| Formula | Functional | Remark | ΔE_f [eV per atom] |
|---|---|---|---|
| amorphous As56Al44 oxynitride with 22% N | ML-DFT (r2SCAN) | a learned potential made the glass | -2.05 |